Estimates for ideal, clean interfaces

When Ta₂C (011̄1) [P3̄m1] on CuInTe₂ (103) [I4̄2d] is calculated with ML-predicted r2SCAN+rVV10 (remark: this method failed a lab check: work of separation), the ideal work of separation is 2.07 J m⁻².
When LaH₂ (111) [Fm3̄m] on NiS (022̄1) [R3m] is calculated with ML-predicted r2SCAN+rVV10, the ideal work of separation is 2.52 J m⁻².
When the Au (111)–OsB₂ (210) interface is calculated with ML-predicted r2SCAN+rVV10 (remark: this method has passed no lab check, and failed one on pairs that react), the ideal work of separation is 2.36 J m⁻².
When C2 BaTi2O5(10-1) on P4/nmm LaCuOSe(100) is calculated with ML-predicted r2SCAN+rVV10, the ideal work of separation is 1.52 J m⁻².